Machine-learning estimates, not calculations

surrogate r²SCAN+rVV10 gives a HgPo(110) (Fm3̄m)/CuAl₂(110) (I4/mcm) stack a work of separation of 1.36 J/m².
surrogate r²SCAN+rVV10 gives an YPt₂(110) (Fd3̄m)/Nb(110) (Im3̄m) stack a work of separation of 3.94 J/m².
surrogate r²SCAN+rVV10 gives a BiI₃(0001) (R3̄)/SnS₂(0001) (P3̄m1) stack a work of separation of 0.19 J/m².
surrogate r²SCAN+rVV10 predicts that Pm-3m HoHg(100) on Fm-3m PaN(111) has a work of separation of 3.04 J/m².
surrogate r²SCAN+rVV10 predicts that Sn(100)/Zr-ended CaZrO₃(010) (orthorhombic perovskite structure) (remark: this method failed a lab check: a work of adhesion's change between two substrates) has a work of separation of 0.68 J/m².
surrogate r²SCAN+rVV10 gives a NdAlO₃(101̄1) (R3̄c)/MgO₂H₂(0001) (P3̄m1) stack a work of separation of 0.84 J/m².
surrogate r²SCAN+rVV10 predicts that Cmcm TiSi2(010) on Fm-3m CoSi2(110) has a work of separation of 3.36 J/m².
surrogate r²SCAN+rVV10 predicts that Pa-3 PdSb2(111) on Pm-3m VIr3(111) has a work of separation of 2.89 J/m².